# Predictions of a model fitted to DFT for real and hypothetical materials (not calculations)

La2O3 in C2/m, Zr on La's site by ML-DD-RSH-CAM (remark: further charges may be stable) → donor ionization energy (+/0) 0.9 eV